Estimates from a network trained on simulations (not calculations)

| compound | symmetry | system | theory | remark | result |
|---|---|---|---|---|---|
| tetragonal GeVPO6 | P42nm, #102 | - | ML-r2SCAN+U and HSE06 | - | magnitude of the piezoelectric charge constant under hydrostatic pressure 0.30 pC/N |
| trigonal Mg6K5Sb | P-3m1, #164 | - | ML-r2SCAN | - | R_min at the reflectivity dip 52.3 % |
| CaAgInSe3 | P21/m | - | ML-r2SCAN+rVV10 | - | vibrational free energy at 100 K 15.4 meV atom⁻¹ |
| Co(0001) on Ru-ended RuSi(111) (caesium chloride structure) | - | - | ML-r2SCAN+rVV10 | - | interface spacing 1.87 Å |
| hexagonal Ti10Al2Ga2Ge7 | P-6, #174 | - | ML-r2SCAN | probably metallic, and in good metals electrons carry most of the heat | minimum lattice thermal conductivity κ_min 1.25 W m-1 K-1 |
| tetragonal La4Co2Mn | P4/mmm, #123 | - | ML-r2SCAN | - | percentage of solar radiation absorbed by an opaque slab 40.9 % |
| Sr10Ca5Al12Ag3 | P4/mmm | - | ML-r2SCAN | - | interband ε2 at 2 eV 16.1 |
| Sb(0001)/MgO(110) stack | - | - | ML-r2SCAN+rVV10 | - | interface spacing 2.60 Å |
| tetragonal Al2Zn2FeRh | I4mm, #107 | - | ML-r2SCAN | - | C44 96.3 GPa |
| YZnCu2Ag10Pd6 | Amm2 | - | ML-r2SCAN | - | optical absorption per unit volume of a small spherical particle in water between 700 and 1350 nm 4.68 μm²/μm³ |
| triclinic CaZnMn4O8 | P1, #1 | - | ML-r2SCAN+U | - | Debye temperature 489 K |
| TiO2 | Pbca | N on O's site, in the growth that favours it most | ML-r2SCAN with HSE06 band edges | further charges may be stable | energy of formation for net charge +2 with the electron chemical potential at the VBM -0.93 eV |
| triclinic C12H24N2O6S2V | P1, #1 | - | ML-r2SCAN | - | ΔE to next CB (same spin) 0.24 eV |
| monoclinic CaY2MoO6 | P21/c, #14 | - | ML-PBEsol+U | - | largest ωLO among the polar modes 671 cm^-1 |
| tetragonal CaYCu4P8 | I4/mmm, #139 | - | ML-r2SCAN | - | ρλ product along the best axis 17.9 ×10⁻¹⁶ Ω m² |
| trigonal RbAsV2O8 | P-3m1, #164 | - | ML-r2SCAN | - | estimated spin-orbit-corrected direct band-gap energy 3.18 eV |
| Sr(111)/Li-ended LiAlO2(101) stack | - | - | ML-r2SCAN+rVV10 | this method failed a lab check | work of adhesion (capped at twice the metal surface energy) 0.63 J/m² |
| trigonal U2Cr10NiPd | P-3, #147 | - | ML-r2SCAN | - | density of states at the Fermi energy 0.694 per eV per atom |
| face-centered cubic Al(111)/tetragonal Sr2ZnN2(110) contact | - | - | ML-r2SCAN+rVV10 with HSE06 band edges | this method failed a lab check | EF − Ev at the interface 1.61 eV |
| monoclinic BaTh2O5 | P21/m, #11 | - | ML-r2SCAN+rVV10 shifted to the HSE06 gap | - | maximum theoretical PV efficiency for a 0.5-micrometer-thick absorber (direct absorption only) 0.0 % |
| orthorhombic CeNiGa | Pnma, #62 | - | ML-r2SCAN | - | C12 52 GPa |
| tetragonal RbCoO2 | I-42d, #122 | - | ML-HSE06 | - | ferromagnetic stabilization energy relative to the lowest competing magnetic order -267 meV per magnetic atom |
| Ca5P3F | P63/mcm | - | ML-r2SCAN with spin–orbit coupling | - | r2SCAN+SOC band gap 0.98 eV |
| orthorhombic Sr2Rh3Ga5 | Ibam, #72 | - | ML-r2SCAN | - | A^U 0.62 |
| Sc2Ni9Ge9Pd3Pt3 | Immm | - | ML-r2SCAN | - | percentage of solar radiation absorbed by an opaque slab 43.5 % |
| Y2Rh4CuGe3 | P-4m2 | - | ML-r2SCAN | - | interband ε2 at 0.5 eV 67 |
| SrCaZn3 | Cmcm | - | ML-r2SCAN+rVV10 | - | volume per atom 25.1 Å³/atom |
| orthorhombic Cr12Si3Sb | Pmmm, #47 | - | ML-r2SCAN | - | largest sphere-integrated spin magnetic moment 2.34 μB |
| Sr3La4O9 | R3 | - | ML-r2SCAN | - | estimated volumetric deformation potential of the energy gap -1.97 eV |
| tetragonal Ca2Pt3Ga4Ge | P-4m2, #115 | - | ML-r2SCAN | - | reflectance at a wavelength of 550 nm 64.1 % |
| amorphous W–Ta–Nb–O (12.6 at.% W, 9.6 at.% Ta, 4.6 at.% Nb and 73.2 at.% O) | - | - | ML-r2SCAN with HSE06's shift | a learned potential made the glass; this method failed a lab check | n at 633 nm 1.982 |
| monoclinic CaMgSi (calcium magnesium silicide) | P2/c, #13 | for T = 300 K | ML-r2SCAN | - | anharmonic linewidth/frequency (heat-capacity-weighted, %) 1.33 |